Learned estimates of DFT results for materials that may not exist (not calculations).

| Compound | Symmetry | System | Functional | IP [eV] |
|---|---|---|---|---|
| Cs1 K2 Lu1 Nb2 O8(0001) surface | P-3 | from the bulk band edges | ML-r²SCAN | 6.25 |
| Ge1 In2 S4(100) surface | C2/m | from the bulk band edges | ML-HSE | 5.30 |
| Mg1 O2 Zn1(010) surface | Pmc21 | from the bulk band edges | ML-HSE | 7.49 |
| LiMg(CO3)(OH) | Pmn21 | (100) facet, from the bulk band edges | ML-HSE | 7.51 |
| Hg2 Se4 Si1(210) surface | P21/m | from the bulk band edges | ML-r2SCAN+rVV10 | 5.86 |
| Bi1 Ca3 O3 P1(0001) surface | P63/mmc | from the bulk band edges | ML-r²SCAN | 4.15 |
| BaCa2MgSe4 | Cmcm | (111) surface, from the bulk band edges | ML-HSE | 5.11 |
| H1 I1 O1 Ra1(10-2) surface | P21/c | from the bulk band edges | ML-HSE | 6.31 |